Estimates for ideal, clean interfaces

When a Ca<sub>3</sub>Ti<sub>2</sub>O<sub>7</sub>(100)/P(010) junction is calculated with surrogate r2SCAN+rVV10, the work of interfacial separation is 0.45 J m-2.
When a Cu<sub>3</sub>Ge(100)/Co<sub>2</sub>MnSi(111) junction is calculated with surrogate r2SCAN+rVV10, the work of interfacial separation is 3.28 J m-2.
When a NbB<sub>2</sub>(11-20)/cubic La(111) junction is calculated with surrogate r2SCAN+rVV10, the work of interfacial separation is 3.39 J m-2.
When P-3m1 TiSe2(0001) on R-3m LaCuO2(11-20) is calculated with surrogate r2SCAN+rVV10 (remark: this method failed a lab check: work of separation), the work of interfacial separation is 0.52 J m-2.
We ran surrogate r2SCAN+rVV10 on a MnBi(10-10)/cubic SrZrO<sub>3</sub>(110) junction (remark: this method failed a lab check: work of separation) and found that its work of interfacial separation is 1.36 J m-2.
When the CuAu(101)/B-terminated ZrB<sub>2</sub>(0001) (aluminium diboride type) interface is calculated with surrogate r2SCAN+rVV10 (remark: this method has passed no lab check, and failed one on pairs that react), the work of separation (WoS) is 3.39 J m-2.
When the TiN(001)/VN(110) (rock salt type) interface is calculated with surrogate r2SCAN+rVV10 (remark: this method has passed no lab check, and failed one on pairs that react), the work of separation (WoS) is 2.4 J m-2.
When a GeSb<sub>2</sub>Te<sub>4</sub>(0001)/Er<sub>2</sub>O<sub>2</sub>Se(0001) junction is calculated with surrogate r2SCAN+rVV10, the work of interfacial separation is 0.31 J m-2.